Machine-learning estimates, not calculations

crystal; theory; remark; result
interface between Co (0001) and C40-type NbSi2 (0001); surrogate r²SCAN+rVV10; this method has passed no lab check, and failed one on pairs that react; work of interfacial separation per unit area 4.26 J m-2
cubic Rb2O (110)/SiO2 (100) (P41212); surrogate r²SCAN+rVV10; -; interface separation energy 3.57 J m-2
cubic Ir3Ge7 (100)/PbFCl-type CaHBr (001); surrogate r²SCAN+rVV10; this method failed a lab check: work of separation; interface separation energy 0.27 J m-2
orthorhombic InSbS3 (001)/cubic Li3Sb (111); surrogate r²SCAN+rVV10; -; interface separation energy 0.78 J m-2
orthorhombic Ru5Si3 (110)/tetragonal CdGeAs2 (110); surrogate r²SCAN+rVV10; this method failed a lab check: work of separation; interface separation energy 2.63 J m-2
PbFCl-type BaHCl (001)/trigonal SrMg2As2 (10-11); surrogate r²SCAN+rVV10; -; interface separation energy 0.44 J m-2
hexagonal Sc5Si3 (0001)/trigonal ZrSe2 (0001); surrogate r²SCAN+rVV10; this method failed a lab check: work of separation; interface separation energy 1.8 J m-2
monoclinic CuAl (001)/tetragonal TiAl3 (001); surrogate r²SCAN+rVV10; -; interface separation energy 3.12 J m-2
cubic RhSi (100)/hexagonal Pt2Ge (10-11); surrogate r²SCAN+rVV10; -; interface separation energy 3.03 J m-2
Ba(110) on Hf-ended SrHfO3(010) (orthorhombic perovskite structure); surrogate r²SCAN+rVV10; this method failed a lab check: a work of adhesion's change between two substrates; work of interfacial separation per unit area 1.34 J m-2
cubic LaH2 (111)/cubic CdS (111)A; surrogate r²SCAN+rVV10; this method failed a lab check: work of separation; interface separation energy 1.78 J m-2
Pm-3m ScAl3(110) on Im-3m Na(110); surrogate r²SCAN+rVV10; -; interface separation energy 0.98 J m-2
tetragonal NbPd3 (112)/fluorite-type PrH2 (110); surrogate r²SCAN+rVV10; -; interface separation energy 2.27 J m-2
tetragonal NbP (103)/rhombohedral KLaO2 (0001); surrogate r²SCAN+rVV10; this method failed a lab check: work of separation; interface separation energy 0.46 J m-2
P63/mmc AuSn(10-11) on Pbam Ru5Si3(010); surrogate r²SCAN+rVV10; -; interface separation energy 2.57 J m-2
cubic YSe (100)/tetragonal Cs2HgO2 (001); surrogate r²SCAN+rVV10; this method failed a lab check: work of separation; interface separation energy 0.3 J m-2
orthorhombic OsP2 (001)/rhombohedral Ba3As2O8 (0001); surrogate r²SCAN+rVV10; -; interface separation energy 0.81 J m-2
hexagonal NiAs (10-11)/hexagonal PtSn (10-11); surrogate r²SCAN+rVV10; -; interface separation energy 2.19 J m-2
Pnma LaAsTe(001) on P4/nmm PrOCl(001); surrogate r²SCAN+rVV10; -; interface separation energy 0.6 J m-2
cubic Ge (110)/monoclinic BiO2 (111); surrogate r²SCAN+rVV10; -; interface separation energy 2.78 J m-2
CoAl(110) on N-ended TaN(10−12) (tungsten carbide structure); surrogate r²SCAN+rVV10; this method has passed no lab check, and failed one on pairs that react; work of interfacial separation per unit area 2.43 J m-2
hexagonal Tc (10-10)/perovskite YScO3 (001); surrogate r²SCAN+rVV10; this method failed a lab check: work of separation; interface separation energy 1.85 J m-2
Au(111) on AlF3(10−10) (rhombohedral trifluoride structure); surrogate r²SCAN+rVV10; this method failed a lab check: a work of adhesion's change between two substrates; work of interfacial separation per unit area 0.22 J m-2
tetragonal PaAs2 (001)/fcc Ag (100); surrogate r²SCAN+rVV10; -; interface separation energy 1.68 J m-2
P4/nbm BaAl2Te4(100) on Pnma BaH2(001); surrogate r²SCAN+rVV10; -; interface separation energy 0.25 J m-2
I4/mcm CuAl2(110) on P63/mmc PdTe(0001); surrogate r²SCAN+rVV10; -; interface separation energy 2.87 J m-2
cubic MgAg (100)/orthorhombic NbB (010); surrogate r²SCAN+rVV10; -; interface separation energy 3.46 J m-2
CrB-type TaB (010)/orthorhombic Ag3Sn (001); surrogate r²SCAN+rVV10; -; interface separation energy 3.39 J m-2
interface between Hf (0001) and CrB-type TaB (111); surrogate r²SCAN+rVV10; this method has passed no lab check, and failed one on pairs that react; work of interfacial separation per unit area 4.88 J m-2
monoclinic ScNbO4 (110)/hexagonal GaN (10-10); surrogate r²SCAN+rVV10; -; interface separation energy 1.16 J m-2
rhombohedral PtTe (0001)/rhombohedral NiCl2 (0001); surrogate r²SCAN+rVV10; this method failed a lab check: work of separation; interface separation energy 0.26 J m-2
cubic SrPd2 (100)/cubic RuAl (100); surrogate r²SCAN+rVV10; -; interface separation energy 3.17 J m-2